# Surrogate-model predictions

the 3C-SiC–a-Ta₀.₇Hf₀.₃O₂.₃₅ interface was studied in ML-r²SCAN with hybrid band edges (remark: a learned potential made the glass; this method failed a lab check), where its ΔEc (insulator relative to the semiconductor) equals 1.53 eV.